Machine-learning estimates, not calculations

Q: What does surrogate r2SCAN+rVV10 give for a hexagonal La(0001)/tetragonal CuGaS2(110) stack (remark: this method failed a lab check: work of separation)?
A: The work of separation is 2.02 J/m².